Rough figures, taken from calculations and perturbed at random

monoclinic HfO2 in P21/c, Nb on Hf's site next to a vacancy of Hf by approximate HSE06 (remark: the host may rearrange around Nb_Hf–v_Hf(+1); Nb_Hf–v_Hf can rearrange into a lower defect; the host may rearrange around v_Hf(0)) -> binding energy (positive if they attract) (Nb_Hf(+1) + v_Hf(0) → Nb_Hf–v_Hf(+1)) 0.35 eV
4H-carborundum, C-site P next to Si-site Sc (P<sub>C</sub>–Sc<sub>Si</sub>) by approximate HSE06 -> binding energy (positive if they attract) (Fermi level at mid-gap) 0.33 eV
β-gallia in No. 12, O-site Cl next to Ga-site Zr (Cl<sub>O</sub>–Zr<sub>Ga</sub>) by approximate HSE06 -> binding energy (positive if they attract) (Fermi level at the conduction band's bottom) -0.82 eV
monoclinic ZrO2 in P21/c, Ti on Zr's site next to a vacancy of Zr by approximate HSE06 (remark: the host may rearrange around Ti_Zr–v_Zr(0); Ti_Zr–v_Zr can rearrange into a lower defect; the host may rearrange around v_Zr(0); v_Zr can rearrange into a lower defect) -> binding energy (positive if they attract) (between neutral defects) 0.32 eV
alpha-aluminium oxide in No. 167, Al-site Ga next to an Al vacancy defect (Ga<sub>Al</sub>–v<sub>Al</sub>) by approximate HSE06 (remark: Ga_Al–v_Al can rearrange into a lower defect; v_Al can rearrange into a lower defect) -> binding energy (positive if they attract) (Ga_Al(0) + v_Al(0) → Ga_Al–v_Al(0)) -0.18 eV
gallium monoarsenide, As-site C next to an interstitial H atom (C<sub>As</sub>–H<sub>i</sub>) by approximate HSE06 -> binding energy (positive if they attract) (Fermi level at mid-gap) 1.75 eV
elemental silicon, Ga at a substitutional site next to Pt at a substitutional site (Ga<sub>Si</sub>–Pt<sub>Si</sub>) by approximate HSE06 -> binding energy (positive if they attract) (Fermi level at mid-gap) 0.85 eV